bilayer TaOBr2; ML-r2SCAN+rVV10 (remark: this method failed a lab check); separation energy per unit area 0.234 J m-2
double-layer PdBiTe; ML-r2SCAN+rVV10 (remark: this method failed a lab check); separation energy per unit area 0.565 J m-2
double-layer GeTe2; ML-r2SCAN+rVV10 (remark: this method failed a lab check); separation energy per unit area 0.334 J m-2
bilayer TiNBr; ML-r2SCAN+rVV10 (remark: this method failed a lab check); separation energy per unit area 0.245 J m-2
double-layer Ag2IF(H2O); ML-r2SCAN+rVV10 (remark: this method failed a lab check); separation energy per unit area 0.568 J m-2
bilayer CaCl2O4; ML-r2SCAN+rVV10 (remark: this method failed a lab check); separation energy per unit area 0.309 J m-2
double-layer AuPS3; ML-r2SCAN+rVV10 (remark: this method failed a lab check); separation energy per unit area 0.242 J m-2
double-layer OS; ML-r2SCAN+rVV10 (remark: this method failed a lab check); separation energy per unit area 0.230 J m-2
double-layer ThAgP2Se6; ML-r2SCAN+rVV10 (remark: this method failed a lab check); separation energy per unit area 0.264 J m-2
bilayer BaSbSe2F; ML-r2SCAN+rVV10 (remark: this method failed a lab check); separation energy per unit area 0.332 J m-2
double-layer FeBr2; ML-r2SCAN+rVV10 (remark: this method failed a lab check); separation energy per unit area 0.214 J m-2
double-layer ZnSeO3(Na2O); ML-r2SCAN+rVV10 (remark: this method failed a lab check); separation energy per unit area 0.319 J m-2
double-layer RuSSe; ML-r2SCAN+rVV10 (remark: this method failed a lab check); separation energy per unit area 0.436 J m-2
double-layer Ta2Pd3Te5; ML-r2SCAN+rVV10 (remark: this method failed a lab check); separation energy per unit area 0.355 J m-2
double-layer Co(OH)2; ML-r2SCAN+rVV10 (remark: this method failed a lab check); separation energy per unit area 0.621 J m-2
double-layer Mg3Si4O10(OH)2; ML-r2SCAN+rVV10 (remark: this method failed a lab check); separation energy per unit area 0.247 J m-2
bilayer Pt2TlS3; ML-r2SCAN+rVV10 (remark: this method failed a lab check); separation energy per unit area 0.486 J m-2
double-layer TaIr2Te2; ML-r2SCAN+rVV10 (remark: this method failed a lab check); separation energy per unit area 0.396 J m-2
double-layer MnS2; ML-r2SCAN+rVV10 (remark: this method failed a lab check); separation energy per unit area 0.301 J m-2
double-layer ThTe2; ML-r2SCAN+rVV10 (remark: this method failed a lab check); separation energy per unit area 0.255 J m-2
double-layer RuOCl2; ML-r2SCAN+rVV10 (remark: this method failed a lab check); separation energy per unit area 0.270 J m-2
bilayer Cr2KSe3; ML-r2SCAN+rVV10 (remark: this method failed a lab check); separation energy per unit area 0.341 J m-2
double-layer InSb2S4Cl; ML-r2SCAN+rVV10 (remark: this method failed a lab check); separation energy per unit area 0.412 J m-2
bilayer HfBr2; ML-r2SCAN+rVV10 (remark: this method failed a lab check); separation energy per unit area 0.255 J m-2
double-layer VGeTe2; ML-r2SCAN+rVV10 (remark: this method failed a lab check); separation energy per unit area 0.345 J m-2
bilayer TiCu2Se4; ML-r2SCAN+rVV10 (remark: this method failed a lab check); separation energy per unit area 0.367 J m-2
bilayer TaSe2Br2; ML-r2SCAN+rVV10 (remark: this method failed a lab check); separation energy per unit area 0.231 J m-2
double-layer PbCPH3O3; ML-r2SCAN+rVV10 (remark: this method failed a lab check); separation energy per unit area 0.239 J m-2
double-layer Ta2Te3; ML-r2SCAN+rVV10 (remark: this method failed a lab check); separation energy per unit area 0.352 J m-2
double-layer CrPSe3; ML-r2SCAN+rVV10 (remark: this method failed a lab check); separation energy per unit area 0.287 J m-2
double-layer Ta2RbF12; ML-r2SCAN+rVV10 (remark: this method failed a lab check); separation energy per unit area 0.267 J m-2
double-layer Nb2CSe2; ML-r2SCAN+rVV10 (remark: this method failed a lab check); separation energy per unit area 0.386 J m-2